Q: What does ML-r2SCAN give for HfZrO4 (space group R-3)?
A: The high-frequency dielectric constant ε_∞ (r2SCAN) is 4.64.

Task: estimate the ML-r2SCAN+rVV10 result for amorphous HfCoNH (atomic ratio Hf:Co:N:H = 34:28:35:3, 2.540 g/cm3) (remark: a learned potential made the glass).
Answer: Young's modulus of elasticity 202 GPa

Q: What does ML-HSE06 + SOC give for the GaP0.375Sb0.625–aluminum arsenide heterointerface, pseudomorphic on GaP(001) (remark: this method failed a lab check)?
A: The CBO (AlAs relative to GaP0.375Sb0.625) is -0.16 eV.

Task: estimate the ML-r2SCAN with HSE06's shift result for amorphous GeTeS (atomic ratio Ge:Te:S = 12:37:51) (remark: a learned potential made the glass; this method failed a lab check).
Answer: predicted optical band gap (Tauc) 0.96 eV

Task: estimate the ML-r2SCAN+rVV10 result for Tl(0001) on HfO2(001) (baddeleyite structure) (remark: this method failed a lab check).
Answer: interfacial cleavage energy 0.54 J/m²

Q: What does ML-DD-RSH-CAM give for Bi on Al's site in Al4Bi6O15 (space group R3) (remark: further charges may be stable)?
A: The E(0/−) - E_VBM is 3.61 eV.

Task: estimate the ML-r2SCAN+rVV10 with HSE06 band edges result for the point defect La_{Cs} in CsOH·3H2O (space group P21/c) (remark: further charges may be stable).
Answer: E(+/0) - E_VBM 5.81 eV

Task: estimate the ML-r2SCAN result for ruthenium dissolved at low concentration in Ga (space group Fm-3m).
Answer: enthalpy of solution from the pure element -0.64 eV

Q: What does ML-r2SCAN give for Ba3Ag4Al7 (space group Pmm2)?
A: The plasma energy is 3.29 eV.

Task: estimate the ML-r2SCAN result for Ti2NiAuY2 (space group P-6m2).
Answer: formation energy from the elements -0.35 eV atom⁻¹

Task: estimate the ML-HSE06 result for RbLiV2O6 (space group C2/c).
Answer: predicted band gap 4.65 eV

Q: What does ML-r2SCAN give for Al/Zr site exchange in Co2ZrAl (space group Fm-3m) (charge: 0)?
A: The total energy change on exchanging the positions of two nearby atoms is 2.02 eV.